compound & space group & case & method & remark & result \\
\hline
MgS/AlxGa1−xAs (x = 0.4375) heterojunction on Si0.75Ge0.25(110) & - & - & ML-HSE06+SOC & this method failed a lab check & barrier height for holes going from MgS to Al0.4375Ga0.5625As -2.4 eV \\
AlxGa1−xSb (x = 0.8125)/InP heterojunction on InP(110) & - & - & ML-HSE06+SOC & this method failed a lab check & barrier height for electrons going from Al0.8125Ga0.1875Sb to InP -0.4 eV \\
Li3Mn3O8 & Pmna & (010) facet & ML-r²SCAN & - & γ_surf 0.8 J m-2 \\
KEr(SO4)2 & P21/c & - & ML-r²SCAN & - & ε∞ (r2SCAN) 2.6 \\
NbSe2–1L MoS2 interface & - & - & ML-r2SCAN+rVV10 with HSE06 band edges & this method failed a lab check & Schottky barrier to the conduction band 1.4 eV \\
two-layer MgAl2Se4 & - & - & ML-r2SCAN+rVV10 & this method failed a lab check & separation energy per unit area 0.23 J m-2 \\
ZnZr2N3 & Pnma & (100) surface & ML-r²SCAN & - & vacuum work function 3.0 eV \\
melt-quenched amorphous S20Se32Si34Te14 & - & - & ML-r2SCAN+rVV10 & a learned potential made the glass & density 3.1 g/cm^3 \\